{"compound": "Rb2Cd3SiP4(0 0 1) surface", "space_group": "No. 72", "method": "ML-r2SCAN meta-GGA", "surface energy per unit area [J m⁻²]": 0.32}
{"compound": "LuSeF(0001) surface", "space_group": "No. 166", "method": "ML-r2SCAN meta-GGA", "surface energy per unit area [J m⁻²]": 0.27}
{"compound": "Pb16BaZr15O48", "space_group": "R3", "system": "(11-20) surface", "method": "ML-r2SCAN meta-GGA", "surface energy per unit area [J m⁻²]": 1.01}
{"compound": "Li2Ag8Pb5Mg5S20(1 0 0) surface", "space_group": "No. 5", "method": "ML-r2SCAN+rVV10", "surface energy per unit area [J m⁻²]": 0.51}